Estimated by a model fitted to DFT

When P6/mmm TaB2(0001) on I4/mmm Pr2O2Te(103) is calculated with ML-estimated r²SCAN+rVV10 (remark: this method failed a lab check: work of separation), the work of separation is 1.85 J/m².
When a NdAlO$_3$(0001)/GaF$_3$(01$\bar{1}$2) stack is calculated with ML-estimated r²SCAN+rVV10, the work of separation is 1.76 J/m².
When Fd-3m MgCu2(111) on P63/mmc TaS2(0001) is calculated with ML-estimated r²SCAN+rVV10, the work of separation is 1.93 J/m².
When a Be(0001)/Cs(100) stack is calculated with ML-estimated r²SCAN+rVV10, the work of separation is 0.89 J/m².
When a Ru(0001)/Mo$_5$Si$_3$(100) stack is calculated with ML-estimated r²SCAN+rVV10, the work of separation is 4.87 J/m².
When I41/amd YSi2(001) on P21/m Bi2In4S9(100) is calculated with ML-estimated r²SCAN+rVV10 (remark: this method failed a lab check: work of separation), the work of separation is 0.63 J/m².
We ran ML-estimated r²SCAN+rVV10 on P-6m2 WC(10-10) on Pnma CsPbBr3(010) (remark: this method failed a lab check: work of separation) and found that its work of separation is 0.53 J/m².
When a PtSb(10$\bar{1}$0)/Sr(10$\bar{1}$1) stack is calculated with ML-estimated r²SCAN+rVV10, the work of separation is 1.94 J/m².
When a Ho(10$\bar{1}$0)/BiOF(001) stack is calculated with ML-estimated r²SCAN+rVV10 (remark: this method failed a lab check: work of separation), the work of separation is 2.82 J/m².
We ran ML-estimated r²SCAN+rVV10 on the Tl(0001)/SrO-terminated SrTiO$_3$(001) (cubic perovskite type) interface (remark: this method failed a lab check: a work of adhesion's change between two substrates) and found that its work of separation is 0.49 J/m².
We ran ML-estimated r²SCAN+rVV10 on a HgIn(10$\bar{1}$4)/LaP(100) stack (remark: this method failed a lab check: work of separation) and found that its work of separation is 1 J/m².
We ran ML-estimated r²SCAN+rVV10 on a Cu(110)/CuRhO$_2$(10$\bar{1}$4) stack (remark: this method failed a lab check: work of separation) and found that its work of separation is 2.4 J/m².
We ran ML-estimated r²SCAN+rVV10 on a MgPd(111)/Pt(100) stack and found that its work of separation is 3.75 J/m².
We ran ML-estimated r²SCAN+rVV10 on P63/mmc Ti(0001) on Im-3m Ta(110) and found that its work of separation is 4.73 J/m².
We ran ML-estimated r²SCAN+rVV10 on the Cu(001)/WSi$_2$(001) (molybdenum disilicide type) interface (remark: this method has passed no lab check, and failed one on pairs that react) and found that its work of separation is 3.38 J/m².
We ran ML-estimated r²SCAN+rVV10 on a Pd$_4$S(110)/Sb$_2$Te$_3$(0001) stack (remark: this method failed a lab check: work of separation) and found that its work of separation is 1.57 J/m².
When a TmTl(111)/Ar(110) stack is calculated with ML-estimated r²SCAN+rVV10 (remark: this method failed a lab check: work of separation), the work of separation is 0.23 J/m².
We ran ML-estimated r²SCAN+rVV10 on Cmcm TiSi2(001) on Im-3m Na(100) and found that its work of separation is 0.85 J/m².
We ran ML-estimated r²SCAN+rVV10 on an YSi(010)/Cu(111) stack and found that its work of separation is 2.39 J/m².
We ran ML-estimated r²SCAN+rVV10 on a Ru$_5$Si$_3$(100)/TaSi$_2$(0001) stack and found that its work of separation is 4.92 J/m².
When Cmcm LaRh(001) on P63/mmc La(0001) is calculated with ML-estimated r²SCAN+rVV10, the work of separation is 2.12 J/m².
We ran ML-estimated r²SCAN+rVV10 on Fd-3m LaRu2(110) on Fd-3m Ca2Nb2O7(110) (remark: this method failed a lab check: work of separation) and found that its work of separation is 1.31 J/m².
When an YPt$_2$(111)/ZrB$_2$(0001) stack is calculated with ML-estimated r²SCAN+rVV10, the work of separation is 4.82 J/m².
We ran ML-estimated r²SCAN+rVV10 on the Na(110)/B-terminated Ta$_2$B(001) (CuAl2 type) interface (remark: this method has passed no lab check, and failed one on pairs that react) and found that its work of separation is 1.49 J/m².